At the ML-DFT-r2SCAN level, the (001) surface of Hf5TaRu4 (P4/mmm) shows a surface energy of 2.4 J/m2.
At the ML-DFT-r2SCAN level, the (20-21) surface of Sc6GaBi2 (P-62m) shows a surface energy of 1.1 J/m2.